Estimates, from a fitted model

Table. ML-estimated enthalpy of formation from the elements [eV per atom].
GaN0.99Sb0.01: -0.71
YRbO2: -3.0
tetragonal CuC3 (I41/a, No. 88): 0.54
Ba6SeS5: -2.4
ErTaS4: -1.6
Co2GaLa: -0.36
PbNi: -0.04
LuNaRb2Cl6: -2.4
MgNaO2: -2.2
NbAlBa4O8: -3.2
TaB2I11: -0.31
LiScK2Cl6: -2.3
Ir2Sn: -0.13
FeZr2F11: -3.6
BiTl6S16: -0.21
Zr3Zn2: -0.29
BrOTb: -3.3
tetragonal PtTi2 (I4/mcm, No. 140): -0.71
CeKO2: -3.0
HoTeI: -1.6
RuCdF6: -2.1
Ga2Ti: -0.44
MnK2As2Se6: -0.64
orthorhombic PPd2 (Pnma, No. 62): -0.53
KBI4: -0.65
MnCs2Br6: -1.4
TiSO4: -2.2
Ag2Sb: 0.01
Pd3Ba: -0.49
Sn3Mn2La: -0.42
Y3S4: -2.4
trigonal Si3Ni2 (P-3m1, No. 164): -0.34